ML-r²SCAN with HSE06's shift predicts that glassy AlTaOxNy (Al:Ta = 90:10, O:N = 50:50) (remark: a learned potential made the glass; this method failed a lab check) has an estimated Tauc band gap of 3.98 eV.
ML-r²SCAN with HSE06's shift gives amorphous Ta83Fe17 oxide (remark: a learned potential made the glass; this method failed a lab check) an estimated Tauc band gap of 4.48 eV.
ML-r²SCAN with HSE06's shift predicts that glassy Si0.52B0.38Li0.1O1.66 (remark: a learned potential made the glass; this method failed a lab check) has an estimated Tauc band gap of 7.81 eV.
ML-r²SCAN with HSE06's shift gives glassy Sr0.38La0.32Al0.3O1.31 (remark: a learned potential made the glass; this method failed a lab check) an estimated Tauc band gap of 5.00 eV.
ML-r²SCAN with HSE06's shift predicts that glassy Sb18Sn3Te79 (remark: a learned potential made the glass; this method failed a lab check) has an estimated Tauc band gap of 0.45 eV.
ML-r²SCAN with HSE06's shift gives amorphous Al64Ge30Si6 oxide (remark: a learned potential made the glass; this method failed a lab check) an estimated Tauc band gap of 4.75 eV.
ML-r²SCAN with HSE06's shift gives glassy S51Si49 (remark: a learned potential made the glass; this method failed a lab check) an estimated Tauc band gap of 2.20 eV.
ML-r²SCAN with HSE06's shift predicts that amorphous B67Mg33 oxynitride with 27% N (remark: a learned potential made the glass; this method failed a lab check) has an estimated Tauc band gap of 5.47 eV.
ML-r²SCAN with HSE06's shift predicts that glassy SiZrCaOxNy (Si:Zr:Ca = 81:14:5, O:N = 33:67) (remark: a learned potential made the glass; this method failed a lab check) has an estimated Tauc band gap of 3.67 eV.
ML-r²SCAN with HSE06's shift predicts that glassy Si0.66Zr0.23Sr0.11O1.89 (remark: a learned potential made the glass; this method failed a lab check) has an estimated Tauc band gap of 5.91 eV.
ML-r²SCAN with HSE06's shift predicts that glassy Zn0.46Ga0.31W0.23O1.615 (remark: a learned potential made the glass; this method failed a lab check) has an estimated Tauc band gap of 3.96 eV.
ML-r²SCAN with HSE06's shift gives glassy Nb0.57Sr0.43O1.855 (remark: a learned potential made the glass; this method failed a lab check) an estimated Tauc band gap of 4.66 eV.
ML-r²SCAN with HSE06's shift predicts that glassy Ta0.75Hf0.25O2.375 (remark: a learned potential made the glass; this method failed a lab check) has an estimated Tauc band gap of 4.72 eV.
ML-r²SCAN with HSE06's shift gives non-crystalline 66SrO-18TiO2-16HfO2 (mol%) (remark: a learned potential made the glass; this method failed a lab check) an estimated Tauc band gap of 4.66 eV.
ML-r²SCAN with HSE06's shift gives amorphous Nb60Al31Pd9 oxide (remark: a learned potential made the glass; this method failed a lab check) an estimated Tauc band gap of 4.10 eV.
ML-r²SCAN with HSE06's shift gives glassy HfLaSiAlOxNy (Hf:La:Si:Al = 63:25:10:2, O:N = 50:50) (remark: a learned potential made the glass; this method failed a lab check) an estimated Tauc band gap of 3.35 eV.
ML-r²SCAN with HSE06's shift gives amorphous W47Hf31Ti22 oxide (remark: a learned potential made the glass; this method failed a lab check) an estimated Tauc band gap of 4.11 eV.
ML-r²SCAN with HSE06's shift gives glassy Ge13S57Si24Te6 (remark: a learned potential made the glass; this method failed a lab check) an estimated Tauc band gap of 2.13 eV.
ML-r²SCAN with HSE06's shift predicts that glassy Ge0.53Al0.47O1.765 (remark: a learned potential made the glass; this method failed a lab check) has an estimated Tauc band gap of 4.48 eV.
ML-r²SCAN with HSE06's shift gives glassy Ge33In21Se46 (remark: a learned potential made the glass; this method failed a lab check) an estimated Tauc band gap of 0.54 eV.
ML-r²SCAN with HSE06's shift predicts that glassy Se23Te27Zr50 (remark: a learned potential made the glass; this method failed a lab check) has an estimated Tauc band gap of 2.13 eV.
ML-r²SCAN with HSE06's shift gives amorphous Ti69Pb31 oxide (remark: a learned potential made the glass; this method failed a lab check) an estimated Tauc band gap of 3.63 eV.
ML-r²SCAN with HSE06's shift gives glassy Sn0.46In0.32Al0.22O1.73 (remark: a learned potential made the glass; this method failed a lab check) an estimated Tauc band gap of 2.52 eV.
ML-r²SCAN with HSE06's shift gives amorphous Ti89Al11 oxynitride with 10% N (remark: a learned potential made the glass; this method failed a lab check) an estimated Tauc band gap of 3.61 eV.